Estimates, from a fitted model

Columns: ML-estimated fundamental gap [electron volts]; ML-estimated elastic modulus [GPa]
europium yttrium sulfide Eu2.5Y1.5S6, 1.62, 82
H4CSe2N2O4F2, 4.15, 20.2
zinc telluride Zn2Te3, 1.26, 49.7
Rb2TeI5.82Cl0.18 (Fm-3m), 1.38, 16.2
barium lithium palladium selenide BaLiPdSe3, 1.02, 41.8
KI0.8Br0.2O3, 3.78, 34.6
La6Si14GeN26, 4.39, 250
samarium thulium tin oxide SmTmSnO4, 3.03, 120
potassium lutetium selenide KLu7Se11, 1.92, 62
CaTl4I6, 2.93, 19.9
cesium rubidium nickel iodide Cs0.75Rb0.25NiI3, 1.47, 17.0
Sr2InSbS5, 2.33, 57
orthorhombic Al4ClSe2 (Cmcm), 1.74, 58
monoclinic Na0.6Ag1.4CO3 (P21/m), 3.22, 43.2
S2SiSr2Te2, 2.11, 45.1
BaCr2S4, 1.46, 86